Learned estimates of DFT results for real and hypothetical materials (not simulated directly)

When Pt and Pd on each other's sites in Pd3PtZn4 [Pmmm] (charge: 0) is calculated with ML-DFT-r2SCAN, the energy to exchange two nearby atoms is 0.1 eV.

When Sr2NiZn3 [Pmm2] is calculated with ML-DFT-r2SCAN, the plasma frequency is 4.7 eV.

We ran ML-r2SCAN with HSE06 band edges on YZn on top of Ge(111) (remark: this method failed a lab check) and found that its electron barrier is 0.4 eV.

When KRbMoSe4 [P21/m] is calculated with ML-r2SCAN+rVV10, the hole mass is 1.1 m_e.

When Cs3Sm2Ag4AuS7 [Immm] is calculated with ML-DFT-HSE06 (remark: 4f levels left out), the estimated band gap is 2.4 eV.

We ran ML-r2SCAN+rVV10 on Cs2LiPa2Se6 [C2/m] and found that its hole mass is 29 m_e.

When V4Ru3Ir [Pmmm] is calculated with ML-DFT-r2SCAN, the estimated band gap is 0.0 eV.

When Ni3V2O8 [R-3m] is calculated with ML-DFT-r2SCAN, the electron effective mass is 6 m_e.

When YCr(BO3)2 [R-3] is calculated with ML-r2SCAN+U, the electron effective mass is 2.3 m_e.

We ran ML-r2SCAN+rVV10 on Sc2Si2O7 [Cm] and found that its hole mass is 4 m_e.

We ran ML-DFT-r2SCAN on the (100) face of ordered Zr0.75Ti0.25N [Pm-3m] and found that its surface energy is 1.5 J/m2.

We ran ML-DFT-r2SCAN on Y2Nb12Cr3Te4O12 [C2/m] and found that its formation energy is -2.0 eV/atom.

When Ge-site As (As(Ge)) in Ga2Ge2O7 [P2_1/c] is calculated with ML-DFT-HSE06 (remark: further charges may be stable), the transition level above valence band (+1/0) is 3.8 eV.

When MgSb2 [P2_1/c] is calculated with ML-r2SCAN and r2SCAN+rVV10, the electronic permittivity is 10.

When amorphous W38Mo29Sr18Mg15 oxide is calculated with ML-r2SCAN with HSE06's shift (remark: a learned potential made the glass; this method failed a lab check), the estimated Tauc gap is 4.3 eV.

When ScMnTaIn [Pmmm] is calculated with ML-DFT-r2SCAN, the plasma frequency is 3.1 eV.

We ran an ML model of the study of adsorption in HSE06 (starting from r2SCAN's structures) on the (001) face of RhPt4Zn5 [P4/mmm] and found that its adsorption energy of N by HSE06 is 1.3 eV.

We ran ML-r2SCAN with HSE06's shift on amorphous Al54Mo46 oxide (remark: a learned potential made the glass; this method failed a lab check) and found that its estimated Tauc gap is 4.1 eV.

We ran ML-DFT-r2SCAN on Lu4Mg3Cd3O12 [P-1] and found that its estimated band gap is 2.7 eV.

When hexagonal GaN(10-10) on top of wolframite-type InNbO4(010) is calculated with ML-r2SCAN+rVV10 (remark: this method failed a lab check), the work of separation is 2.1 J/m².

We ran ML-DFT-HSE06 on a K-on-As antisite defect (K(As)) in K3AsS4 [I-42m] (remark: further charges may be stable) and found that its transition level above valence band (0/-1) is 1.6 eV.

We ran ML-r2SCAN, quasi-harmonic to first order on Ga8NiPdRh3Au3 [P2] and found that its mean linear thermal expansion at 300 K by r2SCAN is 14 10⁻⁶/K.

We ran ML-r2SCAN+rVV10 on a dilute Cu solute in Sb [R-3m] and found that its heat of solution from its element is 1.1 eV.

We ran ML-HSE06 + spin-orbit coupling on the InAs–InSb heterointerface, (001) orientation, at the in-plane lattice constant of GaSb (remark: this method failed a lab check) and found that its hole barrier from the first layer into the second is -0.9 eV.

When Te(HF2)2 [Fddd] is calculated with ML-DFT-r2SCAN, the hole mass is 2.9 m_e.

We ran ML-DFT-HSE06 on Cs2KCa2Mg4F15 [P-1] and found that its estimated band gap is 9.0 eV.

When F-site Ga (Ga(F)) in CH10AlFN2O6P2 [Cmcm] is calculated with ML-r2SCAN+rVV10 with HSE06 band edges (remark: further charges may be stable), the transition level above valence band (0/-1) is 4.9 eV.

When the (101) face of SbAs3I6 [P-1] is calculated with ML-r2SCAN+D4, the surface energy is 0.1 J/m2.

When the (110) face of YCr2Bi5Sb3As3 [F-43m] is calculated with ML-RPBE, the adsorption energy of CO by RPBE is -0.7 eV.

We ran ML-DFT-HSE06 on Mn2OF8 [C2/m] and found that its estimated band gap is 2.1 eV.

When bct In(101) on top of cubic BeS(110) is calculated with ML-r2SCAN+rVV10 (remark: this method failed a lab check), the work of separation is 0.3 J/m².

We ran ML-DFT-r2SCAN on crystalline NbTc on amorphous ZrO2 (remark: a learned potential made the glass; this method failed a lab check) and found that its effective work function is 3.9 eV.